These calculated values have been blurred a little, so none is exact

With approximate r2SCAN, we obtain for vanadium hopping between interstitial positions in ordered crystalline InGaZnO4 (P2/m) (+2 charge state, unpaired electrons: 3) (remark: In r2SCAN a form with the displaced host atom further from the guest, or the host further rearranged, lies up to 0.3 eV below the lowest compact form; At the lowest form or the saddle a carrier is only weakly bound, and spreads over much of the supercell) an energy barrier for migration along [0 1 0] of 1.53 eV.

With approximate HSE06, we obtain for a vacancy of Si next to interstitial O in beta-Si3N4 (P63/m) (remark: v_Si–O_i can rearrange into a lower defect; v_Si can rearrange into a lower defect) an E_bind (V_{Si}′′ + O_{i}′ → (V_{Si}-O_{i})′′′, > 0 is attractive) of 1.13 eV.